Surrogate-model predictions

Compound, Space group, Case, Method, Result
beta-Si₃N₄, "P6₃/m, #176", Hf_{Si}–Sn_{Si}, surrogate hybrid DFT (HSE06), "E_b ((Hf_{Si}-Sn_{Si}) (q = 0) formed from Hf_{Si} (q = 0) + Sn_{Si} (q = 0), positive = bound) -0.1 eV"
monoclinic HfO₂, -, As_{O}–Y_{Hf}, surrogate hybrid DFT (HSE06), "E_b ((As_{O}-Y_{Hf}) (q = +6) formed from As_{O} (q = +7) + Y_{Hf} (q = -1), positive = bound) 1.82 eV"
Si, -, Naᵢ–Siᵢ, ML-estimated hybrid DFT (HSE06), "E_b ((Naᵢ-Siᵢ) (q = 0) formed from Naᵢ (q = +1) + Siᵢ (q = -1), positive = bound) 1.01 eV"
monoclinic ZrO₂, "P2₁/c, #14", Cᵢ–Fᵢ, ML-predicted hybrid DFT (HSE06), "E_b ((Cᵢ-Fᵢ) (q = +3) formed from Cᵢ (q = +4) + Fᵢ (q = -1), positive = bound) 1.39 eV"
alpha-quartz GeO2, P3121, vacancy of O next to interstitial Li, ML-hybrid DFT (HSE06), "E_b (neutral defects, positive = bound) 0.49 eV"
2H-MoS₂, -, Fᵢ–Kᵢ, estimated hybrid DFT (HSE06), "E_b ((Fᵢ-Kᵢ) (q = 0) formed from Fᵢ (q = -1) + Kᵢ (q = +1), positive = bound) 0.58 eV"
4H-SiC, P63mc, Ge on Si's site next to Re on Si's site, surrogate hybrid DFT (HSE06), "E_b ((Ge_{Si}-Re_{Si}) (q = +3) formed from Ge_{Si} (q = 0) + Re_{Si} (q = +3), positive = bound) -0.17 eV"
cubic Y2O3, Ia-3, F on O's site next to S on O's site, estimated hybrid DFT (HSE06), "E_b (neutral defects, positive = bound) 0.25 eV"
beta-Ga₂O₃, "C2/m, #12", Na_{Ga}–Hᵢ, estimated hybrid DFT (HSE06), "E_b ((Na_{Ga}-Hᵢ) (q = +2) formed from Na_{Ga} (q = +1) + Hᵢ (q = +1), positive = bound) 0.5 eV"
O1 Zn1, -, F_{O}–Crᵢ, estimated hybrid DFT (HSE06), "E_b (neutral defects, positive = bound) 0.1 eV"
α-Al₂O₃, "R3̄c, #167", B_{Al}–Mg_{Al}, ML-hybrid DFT (HSE06), "E_b (neutral defects, positive = bound) 0.98 eV"
zincblende BN, -, C_{N}–Si_{B}, estimated hybrid DFT (HSE06), "E_b ((C_{N}-Si_{B}) (q = 0) formed from C_{N} (q = -1) + Si_{B} (q = +1), positive = bound) 1.02 eV"
CuAu-I ordered InGaAs2, P-4m2, "Ag on In's site next to Al on In's site, an ordered alloy", ML-hybrid DFT (HSE06), "E_b (neutral defects, positive = bound) -0.01 eV"
bixbyite In2O3, Ia-3, Cl on O's site next to W on In's site, estimated hybrid DFT (HSE06), "E_b (neutral defects, positive = bound) -0.73 eV"
In1 P1, -, As_{In}–Zn_{In}, surrogate hybrid DFT (HSE06), "E_b ((As_{In}-Zn_{In}) (q = 0) formed from As_{In} (q = +1) + Zn_{In} (q = -1), positive = bound) 0.33 eV"
Mg1 O1, -, Ca_{Mg}–Y_{Mg}, surrogate hybrid DFT (HSE06), "E_b (Fermi level at the valence band maximum, positive = bound) -0.1 eV"